# Properties predicted by machine learning for possibly hypothetical materials (not calculations)

ML-r2SCAN meta-GGA gives Co17Al15 [Fm-3m, No. 225] an imaginary part of the interband dielectric function at 5 eV of 7.79.